# Predictions of a model fitted to DFT for known or invented materials (not first-principles results)

Compound; Space group; Case; Theory; Result
Na1 Pd2 S4; P2/m; neutral sulfur vacancy, S-rich; ML-r2SCAN+rVV10; defect formation energy 1.1 eV
B2 Be3 Pt1 V3; P-62m; -; ML-DFT (r2SCAN); phonon-limited resistivity at 300 K 57 μΩ cm